Note: every value here is a machine-learned estimate of the named method's result; none was calculated or measured. Some random noise has been added.

At the estimated DFT (r2SCAN) level, the energy of segregation (dopant at the optimal interface site minus dopant in the semiconductor) for substitutional Bi on the Si site at the interface that Si(111) forms with Sr (remark: an idealized interface) is -1.3 eV.
The estimated DFT (r2SCAN) data give the segregation energy (energy change on moving the dopant from inside the semiconductor to its most stable interface site) for one B atom in place of a host Si atom at the TiGe<sub>2</sub>/Si(111) interface (remark: an idealized interface) as -1.32 eV.
Based on estimated DFT (r2SCAN), the solute segregation energy (energy with the dopant at its preferred interface site less that with it in the semiconductor) for the Hf interstitial at the junction of Al<sub>0.5</sub>Ca<sub>0.5</sub>O<sub>0.91</sub>N<sub>0.23</sub> and Si<sub>3</sub>Ge(001) (remark: an idealized interface; a learned potential made the glass) is estimated at about -3.0 eV.
The dopant segregation energy (positive if the dopant prefers the semiconductor interior to every interface site) that estimated DFT (r2SCAN) assigns to Mg occupying one Ge site at an interface site in the CoSi<sub>2</sub>/Ge(110) stack (remark: an idealized interface) is -2.0 eV.
The estimated DFT (r2SCAN) prediction for the best-site segregation energy of Te on a host lattice site at the plane of contact between Y and Ge(111) (remark: an idealized interface) is -3.0 eV.
